Estimated by a model fitted to DFT

## F-43m AlAs(110) on Fm-3m Rb2TeCl6(110)
estimated r²SCAN+rVV10 results
work of interfacial separation: 0.76 J m⁻²

## interface between Ga(010) and MoSi2(101)
estimated r²SCAN+rVV10 results
remark: this method has passed no lab check, and failed one on pairs that react
work of separation (WoS): 2.34 J m⁻²

## HfW2(110) [Fd-3m]/SrO(100) [Fm-3m] stack
estimated r²SCAN+rVV10 results
remark: this method failed a lab check: work of separation
work of interfacial separation: 1.89 J m⁻²

## Al(111) [Fm-3m]/ZnTe(111)B [F-43m] stack
estimated r²SCAN+rVV10 results
remark: this method failed a lab check: work of separation
work of interfacial separation: 0.61 J m⁻²

## MoP(10-10) [P-6m2]/Y5Si3(10-10) [P63/mcm] stack
estimated r²SCAN+rVV10 results
work of interfacial separation: 2.97 J m⁻²

## MnAs(10-10) [P63/mmc]/Ru(0001) [P63/mmc] stack
estimated r²SCAN+rVV10 results
work of interfacial separation: 2.86 J m⁻²

## CuAu(001) [P4/mmm]/TmIn3(100) [Pm-3m] stack
estimated r²SCAN+rVV10 results
work of interfacial separation: 2.85 J m⁻²

## Nb3Pt(111) [Pm-3n]/ZnS(10-10) [P63mc] stack
estimated r²SCAN+rVV10 results
remark: this method failed a lab check: work of separation
work of interfacial separation: 2.47 J m⁻²